Hint: Ti₆Se₅ has an ML-estimated elastic constant C44 of 70 GPa.